Output of a DFT surrogate for real and hypothetical materials (not simulated directly)

CaAlO(BO₃) (space group Ccc2), point defect Niᵢ, Δμ at the growth limit of lowest defect ΔH_f / ML-r2SCAN with HSE06 band edges (remark: further charges may be stable) / defect formation energy ΔH_D,q (q = 0, E_F = E_V): 3.24 eV
In₄Ga₄Sb₅As₃ (space group P1̄), point defect Mg_Ga, Δμ at the growth limit of lowest defect ΔH_f / ML-r2SCAN+rVV10 with HSE06 band edges (remark: further charges may be stable) / defect formation energy ΔH_D,q (q = 0, E_F = E_V): 0.73 eV
scandium oxide (Sc₂O₃) (space group R3̄c), point defect Hᵢ, Δμ at the growth limit of lowest defect ΔH_f / ML-r2SCAN with HSE06 band edges (remark: further charges may be stable) / defect formation energy ΔH_D,q (q = 0, E_F = E_V): 3.03 eV
Ca3B2S6 (space group C2/c), S vacancy, in the growth that favours it most / ML-r2SCAN with HSE06 band edges (remark: further charges may be stable) / defect formation energy ΔH_D,q (q = 0, E_F = E_V): 3.19 eV